Machine-learning estimates, not calculations

SnO (space group P4/nmm), C migration by the interstitial mechanism, tetragonal, charge 0 / ML-estimated HSE06 / migration barrier 1.36 eV
SiO2 (space group P3221), interstitial Se diffusion, α-quartz, charge 0 / ML-predicted HSE06 / long-range migration barrier 0.81 eV
monoclinic ZrO2, Pd_int^+3 / surrogate HSE06 / hopping barrier for long-range diffusion 3.25 eV
zinc-blende GaP, vacancy-assisted O on P sites (with V_P), q = +2 / estimated HSE06 / diffusion barrier 2.68 eV
fluorite-type NiSi2, Sr substituting Si and migrating via a Si vacancy / ML-predicted r2SCAN / long-range migration barrier 2.16 eV
Cu2O (space group Pn-3m), interstitial tantalum diffusion, cuprite, charge +2 / estimated r2SCAN / migration barrier 0.83 eV
Al2O3 (space group R-3c), Co interstitial with charge 0, corundum / ML-HSE06 / diffusion barrier 1.69 eV
wurtzite BeO, mobile interstitial Ba carrying total charge +2 / ML-estimated HSE06 / kinetic barrier to long-range diffusion 1.7 eV
CaF2 (space group Fm-3m), Cr migration by the interstitial mechanism, fluorite-type, charge 0 / estimated r2SCAN / migration barrier 1.24 eV
4H-SiC, P_i with charge +2 / surrogate HSE06 / migration barrier 2.25 eV
ZnSe (space group F-43m), Hf_Zn–V_Zn pair carrying total charge 0, zinc-blende / estimated r2SCAN / energy barrier for diffusion (excluding formation) 1.6 eV
GaSb (space group F-43m), Co migration by the interstitial mechanism, zinc-blende, charge +1 / ML-estimated HSE06 / diffusion barrier 0.49 eV
rock-salt MgO, interstitial Te atom [0] / estimated r2SCAN / kinetic barrier to long-range diffusion 0.94 eV
InP, Te on the P site paired with a P vacancy in charge state +2, zinc-blende / estimated HSE06 / energy barrier for diffusion (excluding formation) 2.54 eV
ZnTe (space group F-43m), Mo migration by the interstitial mechanism, zinc-blende, charge +1 / ML-predicted HSE06 / hopping barrier for long-range diffusion 1.09 eV
In2O3 (space group Ia-3), Ni migration by the interstitial mechanism, bixbyite, charge 0 / ML-predicted HSE06 / kinetic barrier to long-range diffusion 0.92 eV